The following values are all machine-learning estimates of the named functional's results, rather than calculations or measurements. Some random noise has been added.

Here the work of separation for In<sub>2</sub>O<sub>3</sub>(0001) (corundum type) coated with Ir(111), with O at 1/3 monolayer coverage at the boundary (remark: not checked against measurements) is given by ML-predicted r²SCAN as about 0.3 J/m2.
In the ML-predicted HSE description of Mn_Ge-Ag_Ge in α-Ge, the binding energy Eb (energy cost of separating the pair) for neutral pair from neutral constituents is 0.5 eV.
For P on the Ge sublattice located at the Ge(100)/La (fcc) boundary (remark: an idealized interface), the ML-predicted r²SCAN segregation energy per atom (most stable interface position minus a position inside the semiconductor) is -2.88 eV.
With ML-predicted r²SCAN, the dopant segregation energy for interstitial Cu at the interface between Yb<sub>3</sub>Ge<sub>5</sub> and Si(111) (remark: an idealized interface) is -0.9 eV.
At the ML-predicted r²SCAN level, the segregation energy (negative when the best interface site is more stable than a site inside the semiconductor) for Sn on a host lattice site at the Si(111) face beneath a layer of Yb (fcc) (remark: an idealized interface) is -0.4 eV.
Density functional theory with ML-predicted r2SCAN+rVV10 puts the relaxed work of separation for the Au(001)/GeO<sub>2</sub>(100) (rutile type) stack with F at a coverage of 0.56 ML between the layers (remark: this method failed a lab check: a work of adhesion's change between two substrates) at about 1.8 J/m2.
Property: stepwise interstitial binding energy; system: an extra Ru atom between lattice sites added to a complex of one vacancy and two Zn on adjoining lattice sites in Ge (germanium) (remark: all defects neutral); ML-predicted HSE value: 2.1 eV.
Next is α-Ge containing a single Ti interstitial attached to a single Mg3V defect (remark: all defects neutral), where ML-predicted HSE puts the interstitial trapping energy at 2.4 eV.
For Co(0001)/monoclinic tungsten trioxide-structured WO<sub>3</sub>(001) with C at a dose of 4.6e14 cm^-2 between film and substrate (remark: this method failed a lab check: a work of adhesion's change between two substrates), we find the ML-predicted r2SCAN+rVV10 relaxed interfacial work of separation to be 0.8 J/m2.
Here the interface segregation energy (referenced to the dopant inside the semiconductor, negative if the best interface site attracts it) for the Co_i defect at the interface of Si(100) with an overlayer of Pb (fcc) (remark: an idealized interface) is given by ML-predicted r²SCAN as -1.5 eV.
In ML-predicted r²SCAN, the interfacial dopant segregation energy associated with one Mg atom in place of a host Si atom located at the Si(110)/ZrMo<sub>2</sub> boundary (remark: an idealized interface) is -3.55 eV.
